Estimated by a model fitted to DFT

compound & method & remark & work of separation [J/m²] \\
\hline
tetragonal NbTe4(100) grown on orthorhombic FeAl6(111) & ML-estimated r²SCAN+rVV10 & - & 1 \\
orthorhombic Ni2Si(001) grown on rhombohedral MgCN2(11-20) & ML-estimated r²SCAN+rVV10 & this method failed a lab check: work of separation & 1 \\
W(100) [Im-3m] grown on cubic CdTe(100) & ML-estimated r²SCAN+rVV10 & this method failed a lab check: work of separation & 2.3 \\
cubic V(110) grown on tetragonal Pd4Se(100) & ML-estimated r²SCAN+rVV10 & - & 4.9 \\
cubic LaSn3(100) grown on SiO2(100) [P41212] & ML-estimated r²SCAN+rVV10 & this method failed a lab check: work of separation & 2.3 \\
tetragonal NbTe4(110) grown on monoclinic TiS3(10-1) & ML-estimated r²SCAN+rVV10 & this method failed a lab check: work of separation & 0.3 \\
orthorhombic CaTi2O4(010) grown on cubic YAg(111) & ML-estimated r²SCAN+rVV10 & - & 2.2 \\
Cmcm ZrSi2(001) on Pm-3m HoRh(100) & ML-estimated r²SCAN+rVV10 & - & 4.1 \\
orthorhombic LaRh(010) grown on tetragonal Hf2Ge(211) & ML-estimated r²SCAN+rVV10 & - & 2.5 \\
cubic Pd(100) grown on tetragonal RuO2(101) & ML-estimated r²SCAN+rVV10 & - & 2.3 \\
tetragonal AlInAs2(100) [zincblende (110)] grown on cubic Ca3PN(110) & ML-estimated r²SCAN+rVV10 & - & 0.9 \\
hexagonal La(0001) grown on hexagonal NbGe2(10-10) & ML-estimated r²SCAN+rVV10 & - & 2.9 \\
hexagonal Hf(10-10) grown on tetragonal Pt2Si(101) & ML-estimated r²SCAN+rVV10 & - & 4.2 \\
tetragonal Ta2B(101) grown on tetragonal AgGaSe2(101) & ML-estimated r²SCAN+rVV10 & this method failed a lab check: work of separation & 2.6 \\
P63/mmc Dy(10-11) on Pm-3m MgAg(110) & ML-estimated r²SCAN+rVV10 & - & 1.9 \\
C2/m NbTe2(20-1) on P-3m1 Zr5Te6(11-20) & ML-estimated r²SCAN+rVV10 & - & 0.9 \\
tetragonal Sn(110) grown on cubic SrS(100) & ML-estimated r²SCAN+rVV10 & this method failed a lab check: work of separation & 0.4 \\
cubic Au(100) grown on cubic La(111) & ML-estimated r²SCAN+rVV10 & - & 3.1 \\
cubic Ti3AlN(110) grown on orthorhombic BiInO3(100) & ML-estimated r²SCAN+rVV10 & this method failed a lab check: work of separation & 4.1 \\
hexagonal Pd2Si(11-21) grown on tetragonal CuGaTe2(110) & ML-estimated r²SCAN+rVV10 & this method failed a lab check: work of separation & 1.2 \\
cubic YIr2(100) grown on cubic GaN(110) & ML-estimated r²SCAN+rVV10 & this method failed a lab check: work of separation & 2.4 \\
hexagonal LiPd(0001) grown on hexagonal VB2(10-11) & ML-estimated r²SCAN+rVV10 & - & 2.8 \\
cubic InAs(110) grown on tetragonal CuInTe2(001) & ML-estimated r²SCAN+rVV10 & - & 0.8 \\
Zr(0001) on MoC(10−10) (tungsten carbide structure) & ML-estimated r²SCAN+rVV10 & this method has passed no lab check, and failed one on pairs that react & 5.7 \\